Properties predicted by machine learning for possibly hypothetical materials (not first-principles results)

Calculations on Ac3Sc3TaNb2Mo3O18 (#2) with ML-r²SCAN yield a bulk elastic modulus of 175 GPa. Calculations on TiTcGe4 (#140) with ML-r²SCAN yield a bulk elastic modulus of 139 GPa. With ML-r²SCAN, we obtain for Gd4AgSe3 (Cmmm) a bulk elastic modulus of 71 GPa. With ML-r²SCAN, we obtain for CaAgP (R-3m) a bulk elastic modulus of 68 GPa.